Machine-learning estimates, not calculations

Task: estimate the surrogate r2SCAN+rVV10 result for ScPt (110) [Pm-3m] grown on Co2AlSi2 (0001) [P-3m1].
Answer: work of separation per unit area 3.24 J/m²

Q: What does surrogate r2SCAN+rVV10 give for Pd2Si (10-10) [P-62m] grown on InOF (011) [Fddd] (remark: this method failed a lab check: work of separation)?
A: The work of separation per unit area is 1.42 J/m².

Task: estimate the surrogate r2SCAN+rVV10 result for Bi2Ir2O7 (111) [Fd-3m] grown on Fe (110) [Im-3m].
Answer: work of separation per unit area 3.08 J/m²

Task: estimate the surrogate r2SCAN+rVV10 result for Ta2AlC (0001) [P6_3/mmc] grown on GaAs (111)B [F-43m] (remark: this method failed a lab check: work of separation).
Answer: work of separation per unit area 3.47 J/m²

Task: estimate the surrogate r2SCAN+rVV10 result for Ta2Se (001) [P4/nmm] grown on Li3NbO4 (110) [I-43m] (remark: this method failed a lab check: work of separation).
Answer: work of separation per unit area 0.33 J/m²

Q: What does surrogate r2SCAN+rVV10 give for SrNbO3 (010) [Pnma] grown on PtGe2 (010) [Pnnm]?
A: The work of separation per unit area is 1.66 J/m².

Task: estimate the surrogate r2SCAN+rVV10 result for Ru (10-10) [P6_3/mmc] grown on Ti (0001) [P6_3/mmc].
Answer: work of separation per unit area 6.09 J/m²

Task: estimate the surrogate r2SCAN+rVV10 result for NbC (100) [Fm-3m] grown on NbTe4 (100) [P4/mcc].
Answer: work of separation per unit area 0.68 J/m²

Task: estimate the surrogate r2SCAN+rVV10 result for Ti2AlN (0001) [P6_3/mmc] grown on MgSiN2 (120) [Pna2_1] (remark: this method failed a lab check: work of separation).
Answer: work of separation per unit area 3.56 J/m²

Task: estimate the surrogate r2SCAN+rVV10 result for SiSe2 (110) [Ibam] grown on ZrOS (100) [P2_13].
Answer: work of separation per unit area 0.61 J/m²

Q: What does surrogate r2SCAN+rVV10 give for F-43m YNiBi(110) on R-3m NaInS2(10-14)?
A: The work of separation per unit area is 1.01 J/m².

Q: What does surrogate r2SCAN+rVV10 give for VIr3 (110) [Pm-3m] grown on ScPtSb (100) [F-43m] (remark: this method failed a lab check: work of separation)?
A: The work of separation per unit area is 3.33 J/m².

Q: What does surrogate r2SCAN+rVV10 give for NdSe (100) [Fm-3m] grown on PbTe (100) [Fm-3m] (remark: this method failed a lab check: work of separation)?
A: The work of separation per unit area is 0.74 J/m².

Task: estimate the surrogate r2SCAN+rVV10 result for Pd2Si (11-21) [P-62m] grown on BaF2 (110) [Fm-3m] (remark: this method failed a lab check: work of separation).
Answer: work of separation per unit area 0.53 J/m²

Q: What does surrogate r2SCAN+rVV10 give for Pmn21 TaIrTe4(001) on I4/mmm In(101)?
A: The work of separation per unit area is 0.49 J/m².

Q: What does surrogate r2SCAN+rVV10 give for P63/mmc Ho(0001) on Pm-3m HfRu(110)?
A: The work of separation per unit area is 3.36 J/m².

Q: What does surrogate r2SCAN+rVV10 give for Pm-3m LaPd3(110) on Fm-3m Al(111)?
A: The work of separation per unit area is 3.39 J/m².

Q: What does surrogate r2SCAN+rVV10 give for TaN (10-11) [P-6m2] grown on HfIr3 (110) [Pm-3m]?
A: The work of separation per unit area is 5.65 J/m².

Q: What does surrogate r2SCAN+rVV10 give for Cmcm DyCl3(010) on P-43m Cu3TaTe4(110)?
A: The work of separation per unit area is 0.31 J/m².

Task: estimate the surrogate r2SCAN+rVV10 result for Pm-3m YZn(110) on Pm-3m RbGeI3(110) (remark: this method failed a lab check: work of separation).
Answer: work of separation per unit area 1.69 J/m²

Task: estimate the surrogate r2SCAN+rVV10 result for a Zn (0001)/Ni2Si (210) (Co2Si structure) stack (remark: this method has passed no lab check, and failed one on pairs that react).
Answer: interface separation energy 2.27 J/m²

Q: What does surrogate r2SCAN+rVV10 give for W (110) [Im-3m] grown on Ta2Te3 (20-1) [C2/m]?
A: The work of separation per unit area is 1.44 J/m².

Q: What does surrogate r2SCAN+rVV10 give for IrSi (101) [Pnma] grown on Ti5Al2C3 (0001) [R-3m]?
A: The work of separation per unit area is 4.83 J/m².

Task: estimate the surrogate r2SCAN+rVV10 result for an Y (0001)/Sr-terminated SrHfO3 (010) (orthorhombic perovskite structure) stack (remark: this method failed a lab check: a work of adhesion's change between two substrates).
Answer: interface separation energy 1.54 J/m²

Task: estimate the surrogate r2SCAN+rVV10 result for Immm Nb3B4(001) on Pm-3m Fe4N(110).
Answer: work of separation per unit area 4.35 J/m²

Q: What does surrogate r2SCAN+rVV10 give for Cu (110) [Fm-3m] grown on Ge4As2Te7 (0001) [R-3m] (remark: this method failed a lab check: work of separation)?
A: The work of separation per unit area is 1.44 J/m².

Task: estimate the surrogate r2SCAN+rVV10 result for CuS2 (110) [Pa-3] grown on Cu (110) [Fm-3m].
Answer: work of separation per unit area 2.15 J/m²

Q: What does surrogate r2SCAN+rVV10 give for a TiAl (101)/HfSi2 (111) (C49 structure) stack (remark: this method has passed no lab check, and failed one on pairs that react)?
A: The interface separation energy is 3.2 J/m².

Q: What does surrogate r2SCAN+rVV10 give for Mo3B2 (100) [P4/mbm] grown on TbHg (110) [Pm-3m]?
A: The work of separation per unit area is 3.29 J/m².

Q: What does surrogate r2SCAN+rVV10 give for BaMg2Bi2 (0001) [P-3m1] grown on Ca3BN3 (110) [P4/mmm]?
A: The work of separation per unit area is 1.44 J/m².

Task: estimate the surrogate r2SCAN+rVV10 result for Ti2AlN (0001) [P6_3/mmc] grown on Zr2Si (101) [I4/mcm].
Answer: work of separation per unit area 3.6 J/m²

Task: estimate the surrogate r2SCAN+rVV10 result for P63/mmc Ti(0001) on Pnnm CuSe2(101).
Answer: work of separation per unit area 4.56 J/m²